These calculated values have been blurred a little, so none is exact

approximate HSE06 predicts that C on the O sublattice and the C-on-O substitution side by side in ferroelectric orthorhombic HfO2 (remark: the host may rearrange around C_O–C_O(+8); C_O–C_O(+8) may not be converged; the host may rearrange around C_O–C_O(+6); C_O–C_O(+6) may not be converged; a level of C_O–C_O may be missing) has a ε(+8/+6) referenced to the valence band edge of 1.37 eV.